These calculated values have been blurred a little, so none is exact

1. monoclinic HfO2, nearest-neighbour configuration of Nb at a site normally held by Hf and a single S atom replacing O: approximate HSE06 (remark: a level of Nb_Hf–S_O may be missing) transition level above valence band (+5/+3) 1.56 eV
2. HfZrO4 (Pc), La on Hf's site next to interstitial H, an ordered alloy: approximate HSE06 energy gain upon La_Hf(-1) + H_i(-1) → La_Hf–H_i(-2) 0.21 eV
3. diamond cubic Si, complex of germanium substituting for silicon and an In_Si substitution: approximate HSE06 (remark: Ge_Si–In_Si(0) may not be converged) binding energy with pair and constituents neutral 0.22 eV
4. corundum (Al2O3), complex of a germanium atom occupying an aluminum site and a vacancy on the aluminum site: approximate HSE06 (remark: Ge_Al–v_Al can rearrange into a lower defect) thermodynamic charge transition level (0/-1) from the valence band 1.54 eV
5. β-Ga2O3 (C2/m), nearest-neighbour configuration of interstitial H and Si occupying one Ga site: approximate HSE06 neutral binding energy 0.17 eV